Q: What does ML-r²SCAN+rVV10 with HSE06 band edges give for La₂O₂S (01-11) (P-3m1) grown on BaO₂ (110) (I4/mmm)?
A: The valence-band offset (La₂O₂S minus BaO₂) is 0.29 eV.

Task: estimate the ML-PBEsol result for Cu₃ZnGa₂ (P4/mmm).
Answer: predicted electronic band gap 0.00 eV

Task: estimate the ML-r2SCAN result for ThNi₂(210) (Fd-3m).
Answer: vacuum work function 3.20 eV

Task: estimate the ML-HSE06 result for an interstitial Cr atom (Crᵢ) in barium fluoride (Fm-3m) (remark: further charges may be stable).
Answer: acceptor level (-/0) above Ev 6.92 eV

Task: estimate the ML-HSE06 result for BiRuS(100) (Pbca) (from the bulk band edges).
Answer: ionization energy 5.01 eV

Task: estimate the ML-r2SCAN result for CsCdYTe₃ (Cmcm).
Answer: bulk modulus B0 18.8 GPa

Task: estimate the ML-r2SCAN result for Sc₄NiAs₈Pd₃ (I-4m2).
Answer: rigidity modulus 35.6 GPa

Q: What does ML-r2SCAN give for CsNpIrO6 (I-4m2)?
A: The predicted electronic band gap is 0.10 eV.

Q: What does ML-r²SCAN with HSE06 band edges give for NbC in contact with α-Ga₂O₃ (0001) (remark: this method failed a lab check)?
A: The n-type SBH is 0.42 eV.

Task: estimate the ML-PBEsol+U result for Rb₂PuO₂Cl₄ (P2₁/m) (remark: without LO-TO splitting).
Answer: maximum zone-center phonon frequency (no LO-TO splitting) 1021 cm-1

Q: What does ML-r²SCAN+rVV10 with HSE06 band edges give for P41212 Ti5Si4(001) on R3m GeTe(11-20) (remark: this method failed a lab check)?
A: The n-type SBH is 0.60 eV.

Task: estimate the ML-r2SCAN result for Sc3Co2Al (Fd-3m).
Answer: rigidity modulus 38.3 GPa

Q: What does ML-r2SCAN give for the LuSn/amorphous HfO₂ interface (remark: a learned potential made the glass; this method failed a lab check)?
A: The WF_eff is 3.32 eV.

Q: What does ML-PBEsol give for Ta2Co3Zr (P63/mmc)?
A: The rigidity modulus is 89 GPa.

Q: What does ML-r2SCAN give for LaYGa₂O₆ (P31m)?
A: The electron band mass is 0.42 m₀.

Q: What does ML-HSE06 give for PoSn₂O₆ (C2/m)?
A: The predicted electronic band gap is 3.13 eV.

Task: estimate the ML-r²SCAN+rVV10 with HSE06 band edges result for YAlO₃ (010) (orthorhombic perovskite type) covered by Sb (0001).
Answer: n-type SBH 3.70 eV

Q: What does ML-r²SCAN+U give for NH₄NaMnP₂O₇·3H₂O (Cc)?
A: The rigidity modulus is 20.9 GPa.

Task: estimate the ML model of a learned potential result for glassy Si₁₈.₆Sr₁₁.₈Al₄.₂Ti₃.₄O₆₂.
Answer: density (d) 3.18 g/cm³

Task: estimate the ML-r²SCAN with HSE06 band edges result for PtCoO2 on 3C-SiC(001) (remark: this method failed a lab check).
Answer: n-type SBH 0.35 eV

Q: What does ML-r²SCAN+rVV10 give for the V₂CuS₄ bilayer (remark: this method failed a lab check)?
A: The work of separation W_sep is 0.423 J m-2.

Q: What does ML-r2SCAN give for VNiRuAl (F-43m)?
A: The electron-phonon resistivity at 300 K is 63 micro-ohm cm.

Q: What does ML-r²SCAN, quasi-harmonic to first order give for Sc3InN (Pm-3m)?
A: The r2SCAN-calculated average linear thermal expansivity at T = 300 K is 8.7 ppm/°C.

Task: estimate the ML-PBE0 result for Co substituting for Al (CoAl) in aluminum nitride (P6₃mc) (remark: further charges may be stable).
Answer: donor level (0/+) above Ev 0.80 eV

Q: What does ML-r2SCAN give for Cu₄Al₃Si (C2/m)?
A: The bulk modulus B0 is 130 GPa.

Task: estimate the ML-r²SCAN, quasi-harmonic to first order result for ZrCoZnIn (F-43m).
Answer: r2SCAN-calculated average linear thermal expansivity at T = 300 K 13.2 ppm/°C

Q: What does ML-r2SCAN give for glassy La₂₇.₂Al₉.₂B₃.₆O₆₀ (remark: a learned potential made the glass)?
A: The static dielectric constant ε0 is 20.7.

Task: estimate the ML-r2SCAN result for KU₂P₃O₁₄ (Pbcn).
Answer: hole effective mass 8.7 m₀

Q: What does ML-r2SCAN give for C₁₀H₁₀Cl₄MnN₂ (P2/c)?
A: The optical dielectric constant calculated with r2SCAN is 3.09.

Task: estimate the ML-r²SCAN0 result for ScIrZn4 (F-43m) (remark: without LO-TO splitting).
Answer: maximum zone-center phonon frequency (no LO-TO splitting) 311 cm-1

Q: What does ML-r²SCAN with HSE06's shift give for glassy gallium-aluminum-tellurium (5 at.% Ga, 4 at.% Al and 91 at.% Te) (remark: a learned potential made the glass; this method failed a lab check)?
A: The predicted Tauc band gap is 0.56 eV.

Q: What does ML-r2SCAN give for Sc₂Zn₅SiB₂(201) (P4/mbm)?
A: The γ_surf is 1.36 J m-2.